Estimated by a model fitted to DFT

Q: What does surrogate DFT-HSE06 give for Al on Si's site next to Ca on Si's site in alpha-quartz SiO2 [P3221] (remark: shallow levels aren't counted)?
A: The (+/0) defect level below the bottom of the conduction band is 6.67 eV.

Q: What does surrogate DFT-HSE06 give for the V_O–Mn_i center in monoclinic hafnium(IV) oxide [P21/c]?
A: The E_bind (energy released on pairing) for V_O^2+ + Mn_i^0 ⇌ (V_O-Mn_i)^2+ is 1.07 eV.

Q: What does ML-DFT-HSE06 give for the S_N–Cr_i center in gallium mononitride (GaN) (remark: shallow levels aren't counted)?
A: The (3+/2+) defect level above the top of the valence band is 1.09 eV.

Q: What does ML-predicted DFT-HSE06 give for Cl on O's site next to interstitial N in beta-Ga2O3 [C2/m] (remark: shallow levels aren't counted)?
A: The (3+/2+) defect level above the top of the valence band is 0.74 eV.

Task: estimate the ML-DFT-HSE06 result for the Ni_Zr–W_Zr center in monoclinic zirconium(IV) oxide.
Answer: E_bind (energy released on pairing) for Ni_Zr^- + W_Zr^2+ ⇌ (Ni_Zr-W_Zr)^+ 0.66 eV

Q: What does surrogate DFT-HSE06 give for the Cl_O–Lu_Al center in alpha-aluminum(III) oxide [R-3c]?
A: The E_bind (energy released on pairing) for n-type limit, E_F = E_c is 0.42 eV.

Q: What does estimated DFT-HSE06 give for the O_C–F_i center in diamond (carbon)?
A: The E_bind (energy released on pairing) for O_C^+ + F_i^- ⇌ (O_C-F_i)^0 is 3.76 eV.

Q: What does surrogate DFT-HSE06 give for the F_As–S_As center in cubic boron monoarsenide [F-43m]?
A: The E_bind (energy released on pairing) for F_As^- + S_As^+ ⇌ (F_As-S_As)^0 is 1.22 eV.

Q: What does ML-predicted DFT-HSE06 give for Ge on Si's site next to interstitial Cr in 4H-SiC [P63mc]?
A: The E_bind (energy released on pairing) for neutral defects is -0.01 eV.

Task: estimate the ML-estimated DFT-HSE06 result for the As_Zn–Y_Zn center in indium gallium zinc oxide (InGaZnO4) [P2/m] (chemically ordered alloy).
Answer: E_bind (energy released on pairing) for As_Zn^+ + Y_Zn^+ ⇌ (As_Zn-Y_Zn)^2+ -0.12 eV

Task: estimate the estimated DFT-HSE06 result for Ti on W's site next to a vacancy of W in 2H-WS2 [P63/mmc].
Answer: E_bind (energy released on pairing) for neutral defects 0.81 eV

Q: What does ML-estimated DFT-HSE06 give for the Bi_Ge–Zn_Ge center in germanium (Ge)?
A: The E_bind (energy released on pairing) for Bi_Ge^+ + Zn_Ge^2- ⇌ (Bi_Ge-Zn_Ge)^- is 0.8 eV.

Q: What does estimated DFT-HSE06 give for the P_Si–Mn_i center in elemental silicon (Si)?
A: The E_bind (energy released on pairing) for P_Si^+ + Mn_i^0 ⇌ (P_Si-Mn_i)^+ is 0.11 eV.

Task: estimate the ML-DFT-HSE06 result for the Ca_Zn–C_i center in zinc monoxide (ZnO).
Answer: E_bind (energy released on pairing) for E_F = E_v + E_g/2 0.23 eV

Task: estimate the ML-estimated DFT-r2SCAN result for migration of the Mo_Ta–V_Ta pair in rock-salt tantalum(IV) carbide.
Answer: migration barrier 4.97 eV

Q: What does ML-estimated DFT-HSE06 give for the Sc_Al–Mn_i center in rhombohedral lanthanum aluminium oxide [R-3c] (remark: shallow levels aren't counted)?
A: The (4+/3+) defect level above the top of the valence band is 1 eV.